# Values estimated by a neural network for possibly hypothetical materials

CuCoW2O6 (space group R3, #146) by ML-r2SCAN+U → stiffness coefficient c11 280 GPa
BaPt6Al12 (space group R-3m, #166) by ML-DFT-r2SCAN → stiffness coefficient c11 204 GPa